{"formula": "melt-quenched amorphous Zr-W-Nb-Si-O (cation ratio Zr:W:Nb:Si = 36:32:20:12)", "xc": "ML-r²SCAN with HSE06's shift", "remark": "a learned potential made the glass; this method failed a lab check", "estimated Tauc optical gap [eV]": 4.24}
{"formula": "melt-quenched amorphous Hf-Nb-Ta-O (cation ratio Hf:Nb:Ta = 45:31:24)", "xc": "ML-r²SCAN with HSE06's shift", "remark": "a learned potential made the glass; this method failed a lab check", "estimated Tauc optical gap [eV]": 4.40}
{"formula": "amorphous Si77B23 oxynitride with 44% N", "xc": "ML-r²SCAN with HSE06's shift", "remark": "a learned potential made the glass; this method failed a lab check", "estimated Tauc optical gap [eV]": 5.18}
{"formula": "amorphous Ti4Ta59Se37", "xc": "ML-r²SCAN with HSE06's shift", "remark": "a learned potential made the glass; this method failed a lab check", "estimated Tauc optical gap [eV]": 2.49}
{"formula": "melt-quenched amorphous Y35.3Si6.1Al2.2O32.1N24.2", "xc": "ML-r²SCAN with HSE06's shift", "remark": "a learned potential made the glass; this method failed a lab check", "estimated Tauc optical gap [eV]": 3.44}
{"formula": "melt-quenched amorphous Al19.6Si18.1O55.4N6.8", "xc": "ML-r²SCAN with HSE06's shift", "remark": "a learned potential made the glass; this method failed a lab check", "estimated Tauc optical gap [eV]": 5.86}
{"formula": "melt-quenched amorphous (Si0.59Ge0.24Sn0.17)O2", "xc": "ML-r²SCAN with HSE06's shift", "remark": "a learned potential made the glass; this method failed a lab check", "estimated Tauc optical gap [eV]": 4.69}
{"formula": "melt-quenched amorphous In-Hf-O (cation ratio In:Hf = 59:41)", "xc": "ML-r²SCAN with HSE06's shift", "remark": "a learned potential made the glass; this method failed a lab check", "estimated Tauc optical gap [eV]": 3.24}
{"formula": "melt-quenched amorphous Si29.5Al6.2B5.8O21N37.4", "xc": "ML-r²SCAN with HSE06's shift", "remark": "a learned potential made the glass; this method failed a lab check", "estimated Tauc optical gap [eV]": 4.87}
{"formula": "melt-quenched amorphous Zr-Zn-O (cation ratio Zr:Zn = 74:26)", "xc": "ML-r²SCAN with HSE06's shift", "remark": "a learned potential made the glass; this method failed a lab check", "estimated Tauc optical gap [eV]": 5.03}
{"formula": "melt-quenched amorphous Hf-Sc-O (cation ratio Hf:Sc = 68:32)", "xc": "ML-r²SCAN with HSE06's shift", "remark": "a learned potential made the glass; this method failed a lab check", "estimated Tauc optical gap [eV]": 5.45}
{"formula": "melt-quenched amorphous Zr-Al-Ta-O (cation ratio Zr:Al:Ta = 59:36:5)", "xc": "ML-r²SCAN with HSE06's shift", "remark": "a learned potential made the glass; this method failed a lab check", "estimated Tauc optical gap [eV]": 5.18}
{"formula": "melt-quenched amorphous germanium-silicon-tellurium-selenium (19 at.% Ge, 36 at.% Si, 20 at.% Te and 25 at.% Se)", "xc": "ML-r²SCAN with HSE06's shift", "remark": "a learned potential made the glass; this method failed a lab check", "estimated Tauc optical gap [eV]": 1.09}
{"formula": "melt-quenched amorphous gallium-germanium-arsenic-tellurium (14 at.% Ga, 4 at.% Ge, 9 at.% As and 73 at.% Te)", "xc": "ML-r²SCAN with HSE06's shift", "remark": "a learned potential made the glass; this method failed a lab check", "estimated Tauc optical gap [eV]": 0.67}
{"formula": "melt-quenched amorphous Si-Ba-Zr-O (cation ratio Si:Ba:Zr = 56:32:12)", "xc": "ML-r²SCAN with HSE06's shift", "remark": "a learned potential made the glass; this method failed a lab check", "estimated Tauc optical gap [eV]": 5.84}
{"formula": "melt-quenched amorphous germanium-phosphorus-tellurium-sulfur (34 at.% Ge, 18 at.% P, 11 at.% Te and 37 at.% S)", "xc": "ML-r²SCAN with HSE06's shift", "remark": "a learned potential made the glass; this method failed a lab check", "estimated Tauc optical gap [eV]": 1.00}